# Properties predicted by machine learning for real and hypothetical materials (not first-principles results)

According to ML-r²SCAN+rVV10, monolayer PtSe2 on TiN(100) has a unrelaxed work of separation of 1.02 J/m².
At the ML-r²SCAN+rVV10 level, Pt3Sn(111)/1L PtS2 shows a unrelaxed work of separation of 1.21 J/m².
At the ML-r²SCAN+rVV10 level, RuAl(110)/1L GaSe shows a unrelaxed work of separation of 1.09 J/m².
According to ML-r²SCAN+rVV10, HfN(100)/1L Sb2Te3 has a unrelaxed work of separation of 1.57 J/m².
At the ML-r²SCAN+rVV10 level, Sn(101)/1L α-In2Se3 (tetrahedral In down) shows a unrelaxed work of separation of 0.28 J/m².
At the ML-r²SCAN+rVV10 level, Al(111)/1L WSSe (Se side down) shows a unrelaxed work of separation of 0.38 J/m².
At the ML-r²SCAN+rVV10 level, Bi(01-12)/1L ZrSe2 shows a unrelaxed work of separation of 0.37 J/m².
At the ML-r²SCAN+rVV10 level, Au(111)/1L antimonene shows a unrelaxed work of separation of 0.95 J/m².
At the ML-r²SCAN+rVV10 level, monolayer MoSSe (Se side down) on Al(100) shows a unrelaxed work of separation of 0.41 J/m².
At the ML-r²SCAN+rVV10 level, VN(100)/1L WS2 shows a unrelaxed work of separation of 0.57 J/m².
At the ML-r²SCAN+rVV10 level, Fe(110)/1L Bi2Te3 shows a unrelaxed work of separation of 2.30 J/m².
At the ML-r²SCAN+rVV10 level, monolayer PbI2 on Cu3Au(111) shows a unrelaxed work of separation of 0.39 J/m².
At the ML-r²SCAN+rVV10 level, monolayer MoTe2 on VN(100) shows a unrelaxed work of separation of 0.61 J/m².
At the ML-r²SCAN+rVV10 level, monolayer GaSe on VS2 shows a unrelaxed work of separation of 0.27 J/m².
At the ML-r²SCAN+rVV10 level, In(101)/1L HfSe2 shows a unrelaxed work of separation of 0.48 J/m².
At the ML-r²SCAN+rVV10 level, monolayer SnS on 1T-TaS2 shows a unrelaxed work of separation of 0.38 J/m².
According to ML-r²SCAN+rVV10, Cu(100)/1L PtS2 has a unrelaxed work of separation of 1.40 J/m².
According to ML-r²SCAN+rVV10, monolayer PdS2 on ZrC(100) has a unrelaxed work of separation of 0.81 J/m².
At the ML-r²SCAN+rVV10 level, Nb(110)/1L SnO shows a unrelaxed work of separation of 1.57 J/m².
According to ML-r²SCAN+rVV10, monolayer PtSe2 on Sc(10-10) has a unrelaxed work of separation of 5.25 J/m².
According to ML-r²SCAN+rVV10, monolayer SnSe2 on As(0001) has a unrelaxed work of separation of 0.32 J/m².
At the ML-r²SCAN+rVV10 level, TiC(100)/1L BiOBr shows a unrelaxed work of separation of 0.33 J/m².
At the ML-r²SCAN+rVV10 level, Pd(110)/1L GaTe shows a unrelaxed work of separation of 1.57 J/m².
According to ML-r²SCAN+rVV10, monolayer MoSSe (Se side down) on PdBi2 has a unrelaxed work of separation of 0.35 J/m².
At the ML-r²SCAN+rVV10 level, monolayer Bi2Se3 on RuAl(110) shows a unrelaxed work of separation of 3.25 J/m².
At the ML-r²SCAN+rVV10 level, Ir(111)/1L WSSe (S side down) shows a unrelaxed work of separation of 1.19 J/m².
At the ML-r²SCAN+rVV10 level, Pt3Sn(111)/1L MoSe2 shows a unrelaxed work of separation of 0.92 J/m².
At the ML-r²SCAN+rVV10 level, Au(111)/1L Bi2Te3 shows a unrelaxed work of separation of 0.75 J/m².
At the ML-r²SCAN+rVV10 level, Rh(110)/1L ZrSe2 shows a unrelaxed work of separation of 1.81 J/m².
According to ML-r²SCAN+rVV10, RuAl(110)/1L ZrS2 has a unrelaxed work of separation of 1.99 J/m².
At the ML-r²SCAN+rVV10 level, monolayer MoSe2 on ZrC(100) shows a unrelaxed work of separation of 0.56 J/m².
According to ML-r²SCAN+rVV10, Ti(0001)/1L ZrNCl has a unrelaxed work of separation of 1.57 J/m².